Estimated by a model fitted to DFT

crystal; theory; remark; work of separation [J/m²]
cubic HfN(100) on top of trigonal MgO2H2(0001); ML-r2SCAN+rVV10; this method failed a lab check: work of separation; 0.74
Pm-3m TmAu(110) on Pnma SrCO3(101); ML-r2SCAN+rVV10; this method failed a lab check: work of separation; 1.07
L12 NbRh3(110) on top of cubic Li2AgSb(110); ML-r2SCAN+rVV10; this method failed a lab check: work of separation; 2.73
Td-TaIrTe4(001) on top of hexagonal Be(10-11); ML-r2SCAN+rVV10; -; 0.4
Heusler Co2MnGe(110) on top of antiperovskite Ti3InN(111); ML-r2SCAN+rVV10; -; 4.06
cubic TaN(100) on top of bcc K(110); ML-r2SCAN+rVV10; -; 0.49
hexagonal Ta3AlC2(0001) on top of cubic SiC2N4(111); ML-r2SCAN+rVV10; this method failed a lab check: work of separation; 1.96
LiGaO2(010) (β-NaFeO2 type)–Fe(110) interface; ML-r2SCAN+rVV10; this method failed a lab check: a work of adhesion's change between two substrates; 2.01
orthorhombic Pt2Ge3(201) on top of tetragonal MnPd(110); ML-r2SCAN+rVV10; -; 2.75
fcc Pd(100) on top of rhombohedral Ti2O3(11-20); ML-r2SCAN+rVV10; -; 2.45
hexagonal CaP(10-10) on top of cubic GaP(110); ML-r2SCAN+rVV10; -; 1.22
CsCl-type YbIn(100) on top of hexagonal WC(11-20); ML-r2SCAN+rVV10; -; 2.68
orthorhombic Pt2Ge3(100) on top of hexagonal Ba4Ta2O9(0001); ML-r2SCAN+rVV10; this method failed a lab check: work of separation; 0.89
tetragonal Ni3P(100) on top of stannite Cu2CdGeTe4(001); ML-r2SCAN+rVV10; this method failed a lab check: work of separation; 1.67
orthorhombic SrSn(010) on top of hexagonal MnTe(10-12); ML-r2SCAN+rVV10; this method failed a lab check: work of separation; 0.77
N-ended Ta2N(0001) (ε-Fe2N type)–In(101) interface; ML-r2SCAN+rVV10; this method has passed no lab check, and failed one on pairs that react; 1.13
2H-AgAlO2(10-10) on top of zinc-blende AlSb(110); ML-r2SCAN+rVV10; -; 1.33
Fm-3m Co(110) on R-3m Ti8C5(01-12); ML-r2SCAN+rVV10; -; 3.55
P4/mmm FePt(001) on I4/mcm Ir3Si(110); ML-r2SCAN+rVV10; -; 6.39
Fd-3m YNi2(100) on I4/mcm Nb5Ge3(211); ML-r2SCAN+rVV10; -; 3.59
I4/mcm Pt3Ge(101) on Pm-3m HfIr3(110); ML-r2SCAN+rVV10; -; 4.27
orthorhombic Al2TiO5(010) on top of orthorhombic P2O5(100); ML-r2SCAN+rVV10; -; 0.22
fcc Pb(100) on top of tetragonal Y2BiO2(103); ML-r2SCAN+rVV10; -; 0.7
hexagonal Hf2S(10-12) on top of fcc Cu(100); ML-r2SCAN+rVV10; -; 3.45
P4/mmm NbIr(110) on P-4m2 CdZnTe2(001) [zincblende (100)]; ML-r2SCAN+rVV10; this method failed a lab check: work of separation; 1.98
P-3m1 TiTe2(0001) on I4/mcm Fe2B(101); ML-r2SCAN+rVV10; -; 1.19
trigonal V6C5(0001) on top of orthorhombic Ca3VN3(010); ML-r2SCAN+rVV10; this method failed a lab check: work of separation; 2.18
hexagonal Sr(0001) on top of D0a TaNi3(010); ML-r2SCAN+rVV10; -; 2.58
P-421m BaS3(001) on P-6m2 InSe(0001); ML-r2SCAN+rVV10; -; 0.18
P4/mbm YB4(110) on P6/mmm CoSn(10-10); ML-r2SCAN+rVV10; -; 3.15
CuPd(110) on V-ended V2AlC(0001) (211 MAX structure); ML-r2SCAN+rVV10; this method has passed no lab check, and failed one on pairs that react; 4.7
tetragonal Y2BiO2(001) on top of cubic KTaO3(100); ML-r2SCAN+rVV10; this method failed a lab check: work of separation; 1.13